Estimates from a network trained on simulations for possibly hypothetical materials (not first-principles results).

- cubic PuAl7 [No. 225], (1 1 1) face: an ML model of the study of adsorption in HSE06 (starting from r2SCAN's structures) HSE06 adsorption energy of H -0.3 eV
- FePt on amorphous HfO2 with 4.5 O/nm² between them: ML-r²SCAN (remark: a learned potential made the glass; this method failed a lab check) EWF 5.4 eV
- Fm-3m Co2MnAl(100) on Pm-3m KHgF3(100): ML-r2SCAN+rVV10 (remark: this method failed a lab check) work of separation W_sep 3.1 J/m2
- monoclinic W6O15N [No. 6]: ML-r²SCAN estimated electronic band gap 0.0 eV
- orthorhombic ScIn [No. 63], (0 1 0) face: ML-r²SCAN surface energy per unit area 0.8 J/m2
- monoclinic Na2Li2CeO4 [No. 12]: ML-r²SCAN mean linear CTE at 300 K 19 ×10⁻⁶ K⁻¹
- rhombohedral Rh15Pt8Sn5 [No. 166]: ML-r²SCAN elastic shear modulus 87 GPa
- cubic Ra2YSbO6 [No. 225], Zr_Y, defect formation energy minimized over growth conditions: ML-r2SCAN with HSE06 band edges (remark: further charges may be stable) formation energy for EF in the middle of the band gap -0.3 eV
- V3Cr3SGe [Ia-3]: ML-r2SCAN, quasi-harmonic to first order average linear CTE at 300 K (r2SCAN) 10 ×10⁻⁶ K⁻¹
- GaScO3 [Pmn21]: ML-r²SCAN mean linear CTE at 300 K 6 ×10⁻⁶ K⁻¹
- cubic Mn2WGa [No. 225], (2 1 1) face: ML-r²SCAN surface energy per unit area 2.1 J/m2
- amorphous S69Hf31 oxide: ML-r2SCAN+rVV10 (remark: a learned potential made the glass) elastic modulus (E) 57 GPa